Machine-learning estimates, not calculations

formula	case	theory	binding energy associated with Nb_Hf(+1) + C_i(0) → Nb_Hf–C_i(+1) [eV]
monoclinic HfO2	Nb_Hf-C_i complex	ML-estimated HSE06	0.58